Estimated by a model fitted to DFT

At the surrogate HSE06 level, a complex of beryllium substituting for indium and sulfur substituting for phosphorus in zinc-blende InP shows a binding energy of the 0 complex of 0.43 eV. At the estimated HSE06 level, a complex of Ga on the W site and a F interstitial in 2H-WS2 [P63/mmc] shows a binding energy with the Fermi level at the valence band's top of 0.28 eV. At the estimated HSE06 level, F on the O sublattice directly beside P substituting for Ga in β-Ga2O3 shows a binding energy with the Fermi level at the conduction band's bottom of 0.55 eV. According to surrogate HSE06, Fe on Ga's site next to K on Ga's site in wurtzite GaN has an energy gain upon Fe_Ga(0) + K_Ga(0) → Fe_Ga–K_Ga(0) of 0.43 eV. At the estimated HSE06 level, a complex of Al on the Ti site and Sn in place of one Ti atom in anatase TiO2 [I41/amd] shows a binding energy (positive if they attract) (Fermi level at the host's own trapped hole's level) of 0.18 eV. At the estimated HSE06 level, a Cu_i interstitial beside an extra, interstitial copper atom in diamond (C) shows a binding energy (positive if they attract) (Cu_i(+1) + Cu_i(+1) → Cu_i–Cu_i(+2)) of -0.83 eV. At the estimated HSE06 level, Sn replacing a Hf atom paired with a Mn_i interstitial in monoclinic HfO2 [P21/c] shows a binding energy (positive if they attract) (Sn_Hf(0) + Mn_i(0) → Sn_Hf–Mn_i(0)) of 0.28 eV. At the surrogate HSE06 level, interstitial H next to interstitial Mn in α-Al2O3 shows a binding energy for all-neutral constituents of 2.5 eV.